## tetragonal BeAg2GeTe4 (#82), 300 K
ML-r2SCAN+rVV10 results
phonon frequency at which cumulative κ_lat reaches 90% of the total: 67.3 cm-1

## rhombohedral SnRe2MgO6 (#146), 300 K
ML-DFT-r2SCAN results
phonon frequency at which cumulative κ_lat reaches 90% of the total: 101 cm-1

## Cs2ReF7 (C2/c), at 300 K
ML-DFT-r2SCAN results
phonon frequency at which cumulative κ_lat reaches 90% of the total: 163 cm-1

## monoclinic MnSrSi2O6 (#15), 300 K
ML-r2SCAN+U results
phonon frequency at which cumulative κ_lat reaches 90% of the total: 295 cm-1

## monoclinic Ga2InN3 (#9), 300 K
ML-DFT-r2SCAN results
phonon frequency at which cumulative κ_lat reaches 90% of the total: 166 cm-1

## orthorhombic PtIn2ZnGd2S9 (#55), 300 K
ML-DFT-r2SCAN results
phonon frequency at which cumulative κ_lat reaches 90% of the total: 106 cm-1

## monoclinic MoInSr2O6 (#14), 300 K
ML-r2SCAN+U results
phonon frequency at which cumulative κ_lat reaches 90% of the total: 189 cm-1

## orthorhombic RhGdSr3O6 (#62), 300 K
ML-DFT-r2SCAN results
phonon frequency at which cumulative κ_lat reaches 90% of the total: 165 cm-1

## tetragonal PdFeF4 (#140), 300 K
ML-DFT-r2SCAN results
phonon frequency at which cumulative κ_lat reaches 90% of the total: 180 cm-1

## triclinic SnBeTeO6 (#2), 300 K
ML-DFT-r2SCAN results
phonon frequency at which cumulative κ_lat reaches 90% of the total: 180 cm-1

## rhombohedral HfCr3GaSe8 (#160), 300 K
ML-DFT-r2SCAN results
phonon frequency at which cumulative κ_lat reaches 90% of the total: 78 cm-1

## rhombohedral Pd3MgCaO8 (#166), 300 K
ML-r2SCAN+U results
phonon frequency at which cumulative κ_lat reaches 90% of the total: 211 cm-1

## rhombohedral Be2Zn7Sn7GeRh14O46 (#146), 300 K
ML-DFT-r2SCAN results
phonon frequency at which cumulative κ_lat reaches 90% of the total: 108 cm-1

## BaCa2H3I2Br (P4/nmm), at 300 K
ML-DFT-r2SCAN results
phonon frequency at which cumulative κ_lat reaches 90% of the total: 118 cm-1

## monoclinic CrCuCa3O6 (#15), 300 K
ML-DFT-r2SCAN results
phonon frequency at which cumulative κ_lat reaches 90% of the total: 236 cm-1

## rhombohedral SnMnF6 (#148), 300 K
ML-r2SCAN+U results
phonon frequency at which cumulative κ_lat reaches 90% of the total: 159 cm-1